Machine-learning estimates for possibly hypothetical materials:

At the ML-HSE06 level, the (001) surface of Na8Li3P4Se18 [C2/c] (from the bulk band edges) shows an E_vac − E_VBM of 5.59 eV.
At the ML-HSE06 level, the (0 1 0) surface plane of LiCrGeO4 [#7] (from the bulk band edges) shows an E_vac − E_VBM of 7.36 eV.
At the ML-HSE06 level, the (1 1 -2) surface plane of CaSi2RuS2O13 [#15] (from the bulk band edges) shows an E_vac − E_VBM of 7.90 eV.
According to ML-r2SCAN+rVV10, the (3 3 1) surface plane of Rb2HfBr6 [#225] (from the bulk band edges) has an E_vac − E_VBM of 6.89 eV.